amorphous In17As10Te73 (at.%); ML-r²SCAN with HSE06's shift (remark: a learned potential made the glass; this method failed a lab check); predicted Tauc gap: 0.72 eV
tetragonal zinc carbodiimide (ZnCN2) in I-42d, Ni substitutional on Zn; ML-DFT-HSE06 (remark: further charges may be stable); transition level above valence band (0/-1): 3.19 eV
monoclinic Sm2Tl2ZnSi2O9 in C2/c, Tl–Zn antisite pair, charge: 0; ML-DFT-r2SCAN; energy to exchange two nearby atoms: 1.68 eV
Rb5V3O10 in P41212; ML-r²SCAN+U; formation energy: -2.41 eV/atom
trigonal Mg2Hf4CN in P-3m1; ML-DFT-r2SCAN; bulk modulus: 111 GPa
monoclinic NiSc4Al6O16 in C2; ML-DFT-r2SCAN; bulk modulus: 197 GPa
monoclinic SrBiF5 in C2/c; ML-DFT-r2SCAN; shear modulus: 27.0 GPa
amorphous aluminum hafnium zirconium oxynitride (Hf/(Al+Hf+Zr) = 0.33, Zr/(Al+Hf+Zr) = 0.17, N/(N+O) = 0.22); ML-r²SCAN+rVV10 (remark: a learned potential made the glass); formation energy: -3.00 eV/atom
monoclinic K2PbNpS4 in P2/m; ML-DFT-HSE06; predicted band gap: 1.79 eV
cubic ordered ZnTe0.25Se0.75 in P-43m; an ML model of an optimally tuned hybrid with spin-orbit coupling; predicted band gap: 2.37 eV
tetragonal Mn6GePo4 in P4/nmm; ML-r²SCAN+rVV10; predicted band gap: 0.52 eV
Sr3CaAc2Cu6O13 in Cm; ML-DFT-HSE06; predicted band gap: 2.34 eV
Mg0.1875Zn0.8125O/ZnO heterojunction (substrate: Mg0.25Zn0.75O(0001)); ML-HSE06 + spin-orbit coupling (remark: this method failed a lab check); hole barrier from the first layer into the second: -0.15 eV
CuZn(110)/YF3(111) stack; ML-r²SCAN+rVV10 with HSE06 band edges; electron barrier: 4.15 eV
ML ZrS3 contacted by As(0001); ML-r²SCAN+rVV10; unrelaxed work of separation: 0.30 J/m²
rhombohedral BaSr3Be4Si4 in R3m; ML-DFT-r2SCAN; phonon-limited resistivity at 300 K: 71 μΩ cm
Ho3YS6 in I41/amd, neutral S vacancy, S-rich; ML-DFT-r2SCAN; formation energy: 4.36 eV
rhombohedral ordered Cd0.5Zn0.5Te in R3m, Ho substitutional on Cd, growth conditions most conducive to defect formation; ML-r²SCAN+rVV10 with HSE06 band edges (remark: further charges may be stable); formation energy with Fermi level in mid gap: 1.20 eV
Al0.7Zr0.3N1.1/4H-SiC stack; ML-r²SCAN with hybrid band edges (remark: a learned potential made the glass; this method failed a lab check); electron barrier: -0.12 eV
rhombohedral SrZr4(AsO4)6 (0001) surface in R-3, from the bulk band edges; ML-DFT-HSE06; ionization energy: 8.98 eV
monoclinic Ti2Ag4S3O3 in C2/m; ML-DD-r²SCANH with spin-orbit coupling; predicted band gap: 1.54 eV
Fm-3m ThGe(100)/Cmce BaB2Se6(001) Schottky contact; ML-r²SCAN+rVV10 with HSE06 band edges (remark: this method failed a lab check); electron barrier: 1.00 eV
cubic Fe2Al3Si in Fd-3m, migration of the Al interstitial, path: the easiest; ML-r²SCAN on a learned potential's paths; migration barrier: 1.02 eV
monoclinic SrS2F10 in C2/c; ML-r²SCAN+rVV10; formation energy: -2.37 eV/atom